Surrogate-model predictions

Q: What does ML-estimated r2SCAN+rVV10 give for Sr (111) on a PdSi (011) (MnP structure) substrate (remark: this method has passed no lab check, and failed one on pairs that react)?
A: The ideal work of separation (W_sep) is 2.32 J/m2.